Estimates, from a fitted model

Columns: ML-estimated atomic volume [Å³]; ML-estimated fusion temperature [K]; ML-estimated Debye temperature [K]; ML-estimated coefficient of thermal conductivity [W/(m K)]
CoH5C4N2OCl2 = 12.40 545 284 2.2
Na6CdPNO5 = 13.70 1107 401 1.4
Ba0.76K0.24O2 = 16.55 1308 292 1.2
Yb2NSi2 = 17.48 1858 342 6.0
Mg3P2Ge3O12 = 12.15 1400 477 2.7
ZnCo = 12.38 1321 401 44
K2ZrSiO5 = 14.79 1780 465 2.4
Na2Zn2Se3O9 = 14.34 861 311 1.5
Sm2SiO5 = 13.66 2213 423 2.7
Si8Ga5 = 18.54 758 413 14
Fe3Ag15SeO14 = 14.35 997 202 0.9
TlNb2AgO6 = 13.59 1334 336 1.2
CaNiInAs2H3O10 = 11.11 1264 428 2.1
Rb2Pd0.2Ba0.8O2 = 23.6 1097 202 0.9
CaSi2PbO6 = 13.04 1446 422 2.3
Ti4CdHgSb4S4 = 21.9 1234 249 1.1